monoclinic Ba₂GeFeP (P2₁/m, No. 11) by ML-r²SCAN+rVV10 → formation energy per atom -0.69 eV per atom
rhombohedral YCsS₂ (R3̄m, No. 166), Ba at the Cs position (Ba_Cs) by ML-r²SCAN+rVV10 with HSE06 band edges (remark: further charges may be stable) → (+/0) level relative to the valence band maximum 3.03 eV
hexagonal Ni₁₃La₃B₂(0001) (P6/mmm, No. 191) by ML-RPBE → H adsorption energy (RPBE) -0.69 eV
monoclinic YNaGe₂S₆ (C2/c, No. 15) by ML-HSE06 → predicted E_gap 2.95 eV
tetragonal IrTaRh₂(111) (P4/mmm, No. 123) by ML-r2SCAN → work function Φ 5.08 eV
LaScO3/PbTiO3 on SrTiO3(001) by an ML model of a dielectric-dependent hybrid + spin-orbit coupling (remark: this method failed a lab check) → conduction band discontinuity ΔEc (positive if higher in PbTiO₃) -2.82 eV
Y3Al2Pd3Pt11N2 (C2/m) by ML-r2SCAN → Drude plasma frequency 2.80 eV
PdCl4 (C2/c) by ML-r²SCAN+rVV10 → average electron effective mass 2.11 m_0
Au2Bi on InGaP2(001) by ML-r²SCAN with HSE06 band edges (remark: this method failed a lab check) → Schottky barrier height for electrons 0.99 eV
rhombohedral WS₂ (R3m, No. 160), P at the S position (P_S) by ML-r²SCAN+rVV10 with HSE06 band edges (remark: further charges may be stable) → (+/0) level relative to the valence band maximum 0.01 eV
orthorhombic YGaO₃ (Pnma, No. 62) by ML-HSE06 → ε_inf 3.98
Ta(110) on LaAlO3(10−10) (rhombohedral perovskite structure) by ML-r²SCAN+rVV10 with HSE06 band edges → Schottky barrier height for electrons 1.38 eV